Surrogate-model predictions

Task: estimate the estimated r²SCAN+rVV10 result for a Rh(100)/Li3Sb(111) junction (remark: this method failed a lab check: work of separation).
Answer: work of separation 2.3 J/m2